Surrogate-model predictions

Compound; Space group; Case; Theory; Remark; Result
garnet Y3Al5O12; -; C–vacancy pair moving on the O sublattice, q=-2; surrogate DFT (r2SCAN); -; migration barrier 3.56 eV
InGaZnO4; P2/m; Ca on In's site next to P on O's site, an ordered alloy; surrogate hybrid DFT (HSE06); -; binding energy (positive if they attract) (Fermi level at mid-gap) 1.36 eV
Si2N2O; Cmc21; vacancy of Si next to interstitial H; estimated hybrid DFT (HSE06); -; binding energy (positive if they attract) (v_Si(0) + H_i(+1) → v_Si–H_i(+1)) 2.05 eV
alpha-aluminium oxide; R-3c; Al-site Ge paired with Al-site P; ML-predicted hybrid DFT (HSE06); -; binding energy (positive if they attract) (Ge_Al(-1) + P_Al(-2) → Ge_Al–P_Al(-3)) 0.75 eV
wurtzite GaN; P63mc; B on Ga's site next to Ta on Ga's site; estimated hybrid DFT (HSE06); -; binding energy (positive if they attract) (B_Ga(0) + Ta_Ga(+1) → B_Ga–Ta_Ga(+1)) 0.27 eV
zincblende boron monoarsenide; -; Sb_i migration, q=+1; surrogate DFT (r2SCAN); -; migration barrier 1.62 eV
cubic gallium(III) arsenide; -; Ga-on-As antisite paired with Ga-site Sr; ML-hybrid DFT (HSE06); -; binding energy (positive if they attract) (Fermi level at the valence band's top) 1.06 eV
cubic indium sesquioxide; -; In-site Ca paired with O-site F; ML-estimated hybrid DFT (HSE06); -; binding energy (positive if they attract) (Fermi level at mid-gap) 0.73 eV
B1 magnesia; -; Mg-site Zn paired with a Li interstitial defect; ML-hybrid DFT (HSE06); -; binding energy (positive if they attract) (Zn_Mg(-1) + Li_i(+1) + e⁻ → Zn_Mg–Li_i(-1)) 1.04 eV
hafnon (hafnium orthosilicate); -; Hf-site Ga paired with a missing Si atom; ML-predicted hybrid DFT (HSE06); shallow levels aren't counted; transition level below conduction band (-2/-5) 3.78 eV
ordered Hf0.5Zr0.5O2; Pc; Zr-site Y paired with an O interstitial, ordered mixed crystal; estimated hybrid DFT (HSE06); -; binding energy (positive if they attract) (Y_Zr(-1) + O_i(0) → Y_Zr–O_i(-1)) 0.27 eV
polar orthorhombic hafnium dioxide; Pca2_1; Hf-site B paired with a Cu interstitial defect; estimated hybrid DFT (HSE06); -; binding energy (positive if they attract) (B_Hf(-3) + Cu_i(-1) → B_Hf–Cu_i(-4)) 1.32 eV
diamond (carbon); -; Ru substitutional paired with a Cr interstitial defect; estimated hybrid DFT (HSE06); shallow levels aren't counted; transition level above valence band (-1/-2) 5.28 eV
fluorite-type calcium difluoride; -; Hf_i migration, q=+2; ML-DFT (r2SCAN); -; migration barrier 2.15 eV
hexagonal lanthanum(III) oxide; -; La-site Ti paired with La-site Y; ML-predicted hybrid DFT (HSE06); -; binding energy (positive if they attract) (Ti_La(+1) + Y_La(+1) → Ti_La–Y_La(+2)) 0.21 eV
wurtzite ZnO; P63mc; C on Zn's site next to Li on Zn's site; ML-hybrid DFT (HSE06); -; binding energy (positive if they attract) (C_Zn(+2) + Li_Zn(-1) → C_Zn–Li_Zn(+1)) 1.33 eV